Machine-learning estimates, not calculations

With ML-estimated HSE06, we obtain for migration of the Zr_Si–V_Si pair in Si (q=-2) a migration barrier of 2.29 eV.